Surrogate-model predictions

hexagonal Cr2AlC(10-10) grown on hexagonal LiPd(10-10) / estimated r2SCAN+rVV10 / work of separation: 2.91 J/m²
WSi-terminated W5Si3(110) (W5Si3 structure)–Ir(111) interface / estimated r2SCAN+rVV10 (remark: this method has passed no lab check, and failed one on pairs that react) / work of separation: 5.12 J/m²
cubic YNi2(111) grown on hexagonal Zr5Al3C(0001) / estimated r2SCAN+rVV10 / work of separation: 4.27 J/m²
cubic Sc3InN(110) grown on cubic GaAs(110) / estimated r2SCAN+rVV10 (remark: this method failed a lab check: work of separation) / work of separation: 1.77 J/m²
cubic PrHg(111) grown on rhombohedral Bi(01-12) / estimated r2SCAN+rVV10 / work of separation: 1.78 J/m²
orthorhombic Cu2HgSiSe4(010) grown on trigonal Se(10-10) / estimated r2SCAN+rVV10 / work of separation: 0.21 J/m²
tetragonal Fe2B(101) grown on rhombohedral PtTe(0001) / estimated r2SCAN+rVV10 / work of separation: 1.63 J/m²
cubic YSe(100) grown on cubic CuBr(110) / estimated r2SCAN+rVV10 (remark: this method failed a lab check: work of separation) / work of separation: 0.46 J/m²
tetragonal Dy2O2Te(103) grown on hexagonal PrBr3(10-11) / estimated r2SCAN+rVV10 / work of separation: 0.55 J/m²
TiB(101) (FeB structure)–Tl(0001) interface / estimated r2SCAN+rVV10 (remark: this method has passed no lab check, and failed one on pairs that react) / work of separation: 1.77 J/m²
tetragonal TiAl(001) grown on cubic TmIn3(100) / estimated r2SCAN+rVV10 / work of separation: 3.37 J/m²
tetragonal TaO2(101) grown on hexagonal Na3As(0001) / estimated r2SCAN+rVV10 (remark: this method failed a lab check: work of separation) / work of separation: 0.64 J/m²
hexagonal MoC(10-10) grown on hexagonal MoN(11-20) / estimated r2SCAN+rVV10 / work of separation: 4.08 J/m²
cubic ZrRh3(110) grown on tetragonal W5Si3(110) / estimated r2SCAN+rVV10 / work of separation: 4.88 J/m²
cubic KCl(100) grown on orthorhombic SiS2(010) / estimated r2SCAN+rVV10 / work of separation: 0.16 J/m²
I4/mmm Sr4As2O(001) on Fm-3m PbS(100) / estimated r2SCAN+rVV10 / work of separation: 0.77 J/m²
tetragonal ZnSiAs2(110) grown on cubic GaAs(100) / estimated r2SCAN+rVV10 / work of separation: 1.2 J/m²
rhombohedral InSe(0001) grown on trigonal MgBr2(0001) / estimated r2SCAN+rVV10 / work of separation: 0.23 J/m²
monoclinic ZrTe3(10-1) grown on cubic GaN(110) / estimated r2SCAN+rVV10 (remark: this method failed a lab check: work of separation) / work of separation: 0.73 J/m²
I4/mmm NbGa3(101) on Im-3m Li(100) / estimated r2SCAN+rVV10 / work of separation: 2.31 J/m²
cubic PtIn2(111) grown on cubic V(110) / estimated r2SCAN+rVV10 / work of separation: 2.85 J/m²
trigonal Zr5Te6(10-10) grown on cubic Rb2PtCl6(111) / estimated r2SCAN+rVV10 (remark: this method failed a lab check: work of separation) / work of separation: 0.56 J/m²
cubic NbO(100) grown on orthorhombic Ba3P4(100) / estimated r2SCAN+rVV10 (remark: this method failed a lab check: work of separation) / work of separation: 2.83 J/m²
PbF2(111) (fluorite structure)–K(110) interface / estimated r2SCAN+rVV10 (remark: this method failed a lab check: a work of adhesion's change between two substrates) / work of separation: 0.59 J/m²
orthorhombic Cu3Al(001) grown on rhombohedral ZnSnF6(01-12) / estimated r2SCAN+rVV10 (remark: this method failed a lab check: work of separation) / work of separation: 0.65 J/m²
hexagonal TaS2(0001) grown on rhombohedral RbLaSe2(0001) / estimated r2SCAN+rVV10 (remark: this method failed a lab check: work of separation) / work of separation: 0.4 J/m²
tetragonal Hf2Si(001) grown on orthorhombic V6Si5(110) / estimated r2SCAN+rVV10 / work of separation: 4.15 J/m²
tetragonal In(001) grown on hexagonal WC(10-10) / estimated r2SCAN+rVV10 / work of separation: 1.85 J/m²
cubic TlBr(100) grown on tetragonal InGaAs2(001) [zincblende (100)] / estimated r2SCAN+rVV10 / work of separation: 0.5 J/m²
cubic AgI(100) grown on cubic KCl(110) / estimated r2SCAN+rVV10 / work of separation: 0.35 J/m²
orthorhombic PtO2(100) grown on tetragonal MgH2(110) / estimated r2SCAN+rVV10 / work of separation: 3.35 J/m²
cubic Pd13Te3(111) grown on hexagonal Ti(0001) / estimated r2SCAN+rVV10 / work of separation: 4.53 J/m²